# Surrogate-model predictions for real and hypothetical materials

* intermetallic TbSrPd4 [F-43m, no. 216]: ML-DFT-PBEsol resistivity ρ at 300 K 21.9 uOhm cm
* GaCu5Ni2Pd3Au7 [R-3m]: ML-DFT-r2SCAN plasma frequency 5.22 eV